Surrogate-model predictions

formula, functional, remark, work per unit area to separate the interface into two free surfaces [J/m2]
FePt(001) [P4/mmm] on Cr3C2(100) [Pnma], ML-estimated r2SCAN+rVV10, -, 5.73
Co2Si(100) [Pnma] on Rb2PbCl6(100) [Fm-3m], ML-estimated r2SCAN+rVV10, this method failed a lab check: work of separation, 0.75
ZrRu(100) [Pm-3m] on Pt(100) [Fm-3m], ML-estimated r2SCAN+rVV10, -, 6.16
Fm-3m ZrB12(111) on I4/mcm Hf2Ge(112), ML-estimated r2SCAN+rVV10, -, 4.98